formula, space group, method, result
Li4YSb3Te8, R3m, ML-r2SCAN meta-GGA, low-frequency dielectric constant 103
N16H12ClFO2S, P-1, ML-r2SCAN+rVV10, hole mass 14 m_0